However they are worded, all statements below give machine-learned estimates of the named method's results, not calculations or measurements. Some random noise has been added.

In this work, the segregation energy (final minus initial energy as the dopant leaves the semiconductor interior for the best interface site) for the fluorine interstitial at the buried interface of amorphous Al0.9Mg0.1O1.45-covered SiGe(001) (remark: an idealized interface; a learned potential made the glass) at the estimated r2SCAN level is about -0.87 eV.
Applied to an extra lithium atom between lattice sites at the interface of Si(001) with an overlayer of amorphous Mg0.8Al0.2O1.1 (remark: an idealized interface; a learned potential made the glass), estimated r2SCAN gives the interface segregation energy (lowest-energy interface site minus semiconductor bulk site) as -1.7 eV.
The estimated r2SCAN value of the segregation energy (final minus initial energy as the dopant leaves the semiconductor interior for the best interface site) for interstitial cobalt in the interfacial region of Hf5Si3/Ge(001) (remark: an idealized interface) is -2.05 eV.
Going by estimated r2SCAN, the dopant segregation energy for carbon occupying one Ge site at the amorphous Al0.8Y0.2O1.5/Ge(001) interface (remark: an idealized interface; a learned potential made the glass) should be -0.8 eV.
Our estimated r2SCAN estimate of the segregation energy (final minus initial energy as the dopant leaves the semiconductor interior for the best interface site) for an extra tungsten atom between lattice sites at the junction of amorphous Dy2O3 and SiGe(001) (remark: an idealized interface; a learned potential made the glass) is -2.9 eV.
